Output of a DFT surrogate for known or invented materials:

[ML-r2SCAN, from the Fermi surface] Cr2Lu [#227]: mean plasma frequency = 2.4 eV